Estimates for ideal, clean interfaces

ML-estimated r2SCAN+rVV10 gives Nb5Si3 (100)/ZrTe (10-11) a work of separation W_sep of 2.95 J/m^2.

ML-estimated r2SCAN+rVV10 gives NiMnSb (110)/TlBr (110) (remark: this method failed a lab check: work of separation) a work of separation W_sep of 0.94 J/m^2.

ML-estimated r2SCAN+rVV10 gives Pd3Sn (100)/MgO2H2 (0001) (remark: this method failed a lab check: work of separation) a work of separation W_sep of 0.63 J/m^2.

ML-estimated r2SCAN+rVV10 gives HfSi (001)/TlErS2 (0001) (remark: this method failed a lab check: work of separation) a work of separation W_sep of 1.09 J/m^2.

ML-estimated r2SCAN+rVV10 gives Fm-3m Pd(110) on R3m RbIO3(11-20) (remark: this method failed a lab check: work of separation) a work of separation W_sep of 0.95 J/m^2.

ML-estimated r2SCAN+rVV10 gives YPd3 (111)/HfTe2 (0001) a work of separation W_sep of 1.33 J/m^2.

ML-estimated r2SCAN+rVV10 predicts that IrO2 (100)/BaH2 (100) (remark: this method failed a lab check: work of separation) has a work of separation W_sep of 2.98 J/m^2.

ML-estimated r2SCAN+rVV10 predicts that Be (0001)/Gd2BiO2 (101) has a work of separation W_sep of 1.42 J/m^2.

ML-estimated r2SCAN+rVV10 gives Fd-3m MgAl2O4(100) on C2/c Li3TaO4(001) a work of separation W_sep of 1.74 J/m^2.

ML-estimated r2SCAN+rVV10 predicts that TiSi2 (021) [Cmcm]/NaMgF3 (001) (remark: this method failed a lab check: work of separation) has a work of separation W_sep of 0.39 J/m^2.

ML-estimated r2SCAN+rVV10 predicts that TbTe (100)/InGaP2 (100) [zincblende (110)] (remark: this method failed a lab check: work of separation) has a work of separation W_sep of 0.89 J/m^2.

ML-estimated r2SCAN+rVV10 gives NbIr3 (100)/NbGa3 (001) a work of separation W_sep of 5.86 J/m^2.

ML-estimated r2SCAN+rVV10 predicts that Al (111)/TbZn (100) has a work of separation W_sep of 2.51 J/m^2.

ML-estimated r2SCAN+rVV10 predicts that Pm-3n Mo3Ge(111) on Cccm SrGa2Te4(010) (remark: this method failed a lab check: work of separation) has a work of separation W_sep of 1.37 J/m^2.

ML-estimated r2SCAN+rVV10 predicts that CoPt (001)/ScB2 (11-20) has a work of separation W_sep of 4.34 J/m^2.

ML-estimated r2SCAN+rVV10 gives Mo (110) bonded to Li2O (110) (remark: this method failed a lab check: a work of adhesion's change between two substrates) a work of separation W_sep of 1.57 J/m^2.